Estimated by a model fitted to DFT

At the ML-estimated r²SCAN+rVV10 level, trigonal MgAl2C2 (0001)/antifluorite K2Te (110) shows a work of separation of 0.4 J m⁻².
At the ML-estimated r²SCAN+rVV10 level, Pm-3m HoRh(110) on F-43m TiCoSb(110) (remark: this method failed a lab check: work of separation) shows a work of separation of 2.9 J m⁻².
According to ML-estimated r²SCAN+rVV10, C49 ZrSi2 (010)/B2 VTc (111) has a work of separation of 5.4 J m⁻².
According to ML-estimated r²SCAN+rVV10, Sn-terminated Ti2SnC (0001) covered by Os (0001) (remark: this method has passed no lab check, and failed one on pairs that react) has a work of separation of 3.7 J m⁻².
According to ML-estimated r²SCAN+rVV10, rock-salt TbAs (100)/rhombohedral Bi (01-12) has a work of separation of 0.7 J m⁻².
At the ML-estimated r²SCAN+rVV10 level, cubic TiW (111) [bcc (111)]/rock-salt InTe (111) shows a work of separation of 3.3 J m⁻².
According to ML-estimated r²SCAN+rVV10, tetragonal NbP (101)/α-Ge3N4 (10-10) (remark: this method failed a lab check: work of separation) has a work of separation of 2.1 J m⁻².
According to ML-estimated r²SCAN+rVV10, L12 HfIr3 (110)/trigonal Si3N4 (10-10) (remark: this method failed a lab check: work of separation) has a work of separation of 3.4 J m⁻².
At the ML-estimated r²SCAN+rVV10 level, Pnma PtGe(011) on Immm K2PtS2(011) (remark: this method failed a lab check: work of separation) shows a work of separation of 0.9 J m⁻².
According to ML-estimated r²SCAN+rVV10, Pm-3m TbMg(110) on Fd-3m YIr2(110) has a work of separation of 3.5 J m⁻².
According to ML-estimated r²SCAN+rVV10, tetragonal HfH2 (112)/cubic ScSb (100) has a work of separation of 1.7 J m⁻².
According to ML-estimated r²SCAN+rVV10, monoclinic MoO2 (10-1)/fcc Rh (111) has a work of separation of 2.2 J m⁻².
According to ML-estimated r²SCAN+rVV10, Y2Si2O7 (110) covered by Tl (0001) (remark: this method failed a lab check: a work of adhesion's change between two substrates) has a work of separation of 0.5 J m⁻².
At the ML-estimated r²SCAN+rVV10 level, Pm-3m HoHg(111) on Pm-3m MgAg(110) shows a work of separation of 1.9 J m⁻².
According to ML-estimated r²SCAN+rVV10, Pm-3m TmAu(111) on R-3m SrSn2As2(0001) has a work of separation of 1.6 J m⁻².
According to ML-estimated r²SCAN+rVV10, rhombohedral Sb2Te3 (0001)/hexagonal MoSe2 (0001) has a work of separation of 0.3 J m⁻².
At the ML-estimated r²SCAN+rVV10 level, R-3m Bi2Te2Se(0001) on P63/mmc BaNiO3(10-10) shows a work of separation of 0.3 J m⁻².
According to ML-estimated r²SCAN+rVV10, P42/mnm TaO2(100) on Pm-3m Ca3BiN(110) (remark: this method failed a lab check: work of separation) has a work of separation of 1.1 J m⁻².
At the ML-estimated r²SCAN+rVV10 level, cubic CuCl (100)/tetragonal SrTiN2 (001) shows a work of separation of 1.2 J m⁻².
According to ML-estimated r²SCAN+rVV10, cubic AlAs (110)/tetragonal ZnSnAs2 (110) has a work of separation of 1.7 J m⁻².
According to ML-estimated r²SCAN+rVV10, bcc W (110)/Chevrel-phase Mo3Te4 (10-11) has a work of separation of 2.1 J m⁻².
At the ML-estimated r²SCAN+rVV10 level, 4H-structured SiC (11−20) covered by TiN (001) (remark: this method failed its lab check) shows a work of separation of 2.1 J m⁻².
At the ML-estimated r²SCAN+rVV10 level, orthorhombic CaZrO3 (001)/cubic CoCr2O4 (100) shows a work of separation of 2.2 J m⁻².
According to ML-estimated r²SCAN+rVV10, tetragonal Sr2TiO4 (001)/orthorhombic SiSe2 (010) has a work of separation of 0.3 J m⁻².